# Predictions of a model fitted to DFT

With ML-r2SCAN with HSE06 band edges, we obtain for Al replacing La in monoclinic LaBO₃ [P2₁/m] (remark: further charges may be stable) a (0/+1) level relative to the valence band maximum of 1.02 eV. With ML-DFT-HSE06, we obtain for La replacing Ba in tetragonal BaNiSnSe₂S₂ [P4/nbm] (remark: further charges may be stable) a (0/+1) level relative to the valence band maximum of 1.83 eV. With ML-DFT-HSE06, we obtain for an I vacancy defect in triclinic NbSe₂I₂ [P1̄] (remark: further charges may be stable) a (0/+1) level relative to the valence band maximum of 0.77 eV. Calculations on Ir replacing Nb in cation-ordered rock-salt Li₃NbO₄ with ML-r2SCAN with HSE06 band edges (remark: further charges may be stable) yield a (0/+1) level relative to the valence band maximum of 1.86 eV. Calculations on La replacing Ba in cubic BaO [Fm3̄m] with ML-DFT-HSE06 (remark: further charges may be stable) yield a (0/+1) level relative to the valence band maximum of 3.36 eV. Calculations on a native Be interstitial in tetragonal Be₃Sb₂P₄ [I4̄m2] with ML-r2SCAN+rVV10 with HSE06 band edges (remark: further charges may be stable) yield a (0/+1) level relative to the valence band maximum of 0.65 eV. With ML-DD-RSH-CAM, we obtain for a native In interstitial in trigonal InSb [P3̄] (remark: further charges may be stable) a (0/+1) level relative to the valence band maximum of 0.40 eV. With ML-DFT-HSE06, we obtain for Ge replacing Al in tetragonal CuZn₂AlTe₄ [I4̄2m] (remark: further charges may be stable) a (0/+1) level relative to the valence band maximum of 0.98 eV. With ML-DFT-HSE06, we obtain for Nb replacing Hf in tetragonal Hf₃SiO₈ [I4̄2m] (remark: further charges may be stable) a (0/+1) level relative to the valence band maximum of 3.77 eV. With ML-DFT-HSE06, we obtain for a S vacancy defect in cubic Ca₆HfS₈ [Fm3̄m] (remark: further charges may be stable) a (0/+1) level relative to the valence band maximum of 2.79 eV. Calculations on Nb on Hf's site in Hf3N4 [I-43d] with ML-DFT-HSE06 (remark: further charges may be stable) yield a (0/+1) level relative to the valence band maximum of 1.74 eV. With ML-r2SCAN with HSE06 band edges, we obtain for Sr replacing Ba in tetragonal Ba₃Zr₂O₇ [I4/mmm] (remark: further charges may be stable) a (0/+1) level relative to the valence band maximum of 0.70 eV. Calculations on F replacing O in orthorhombic MgSn₂O₅ [Cmcm] with ML-r2SCAN with HSE06 band edges (remark: further charges may be stable) yield a (0/+1) level relative to the valence band maximum of 3.56 eV. Calculations on an O vacancy defect in monoclinic MgHgAuAlO₄ [P2/m] with ML-DD-RSH-CAM (remark: further charges may be stable) yield a (0/+1) level relative to the valence band maximum of 0.88 eV. With ML-DFT-HSE06, we obtain for vanadium replacing Zn in tetragonal ZnCdSi₂As₄ [I4̄] (remark: further charges may be stable) a (0/+1) level relative to the valence band maximum of 0.60 eV. Calculations on P replacing Si in monoclinic Cu₂CdSiTeSe₃ [Cm] with ML-DFT-HSE06 (remark: further charges may be stable) yield a (0/+1) level relative to the valence band maximum of 1.02 eV. Calculations on a native O interstitial in tetragonal InVO₄ [I4₁/a] with ML-r2SCAN with HSE06 band edges (remark: further charges may be stable) yield a (0/+1) level relative to the valence band maximum of 1.29 eV. Calculations on a P vacancy defect in cubic ordered In₀.₂₅Ga₀.₇₅P [P4̄3m] with ML-DD-RSH-CAM (remark: further charges may be stable) yield a (0/+1) level relative to the valence band maximum of 1.20 eV. With ML-DFT-HSE06, we obtain for Li replacing Sr in rhombohedral ordered SrTe₀.₅S₀.₅ [R3m] (remark: further charges may be stable) a (0/+1) level relative to the valence band maximum of 0.16 eV. Calculations on Nd on Cd's site in CdSnNb2O8 [P2] with ML-r2SCAN with HSE06 band edges (remark: further charges may be stable; 4f levels left out) yield a (0/+1) level relative to the valence band maximum of 4.04 eV. Calculations on Mo replacing vanadium in orthorhombic AgVO₃·H₂O [Pnma] with ML-DD-RSH-CAM (remark: further charges may be stable) yield a (0/+1) level relative to the valence band maximum of 2.88 eV. With ML-r2SCAN with HSE06 band edges, we obtain for Si replacing Al in rhombohedral ordered Ga₁.₅Al₀.₅O₃ [R3̄] (remark: further charges may be stable) a (0/+1) level relative to the valence band maximum of 5.29 eV. With ML-r2SCAN with HSE06 band edges, we obtain for an O vacancy defect in rhombohedral Na₄Ta₃NbO₁₂ [R3] (remark: further charges may be stable) a (0/+1) level relative to the valence band maximum of 4.36 eV. With ML-r2SCAN with HSE06 band edges, we obtain for Sc replacing Sb in monoclinic Sr₂YSbO₆ [P2₁/c] (remark: further charges may be stable) a (0/+1) level relative to the valence band maximum of 1.05 eV. With ML-DFT-HSE06, we obtain for F replacing Se in orthorhombic FeSe₂ [Pnnm] (remark: further charges may be stable) a (0/+1) level relative to the valence band maximum of 0.25 eV. Calculations on an Y vacancy defect in rhombohedral Y₄Ga₂O₉ [R3̄c] with ML-DFT-HSE06 (remark: further charges may be stable) yield a (0/+1) level relative to the valence band maximum of 1.30 eV. Calculations on an O vacancy defect in triclinic Y₄Hf₃O₁₂ [P1̄] with ML-DFT-HSE06 (remark: further charges may be stable) yield a (0/+1) level relative to the valence band maximum of 4.28 eV. With ML-DFT-HSE06, we obtain for Bi replacing Ge in monoclinic Cu₂ZnGeTe₃S [Cm] (remark: further charges may be stable) a (0/+1) level relative to the valence band maximum of 0.29 eV. With ML-r2SCAN+rVV10 with HSE06 band edges, we obtain for Sn on In's site in In4As3P [Pmm2] (remark: further charges may be stable) a (0/+1) level relative to the valence band maximum of 0.63 eV. With ML-DD-RSH-CAM, we obtain for interstitial H in InGaO3 [P63/mmc] (remark: further charges may be stable) a (0/+1) level relative to the valence band maximum of 4.55 eV. With ML-r2SCAN with HSE06 band edges, we obtain for Sm replacing Sr in cubic SrO [Fm3̄m] (remark: further charges may be stable; 4f levels left out) a (0/+1) level relative to the valence band maximum of 4.78 eV. Calculations on a H interstitial defect in orthorhombic Ca₂Si [Pnma] with ML-r2SCAN with HSE06 band edges (remark: further charges may be stable) yield a (0/+1) level relative to the valence band maximum of 0.41 eV.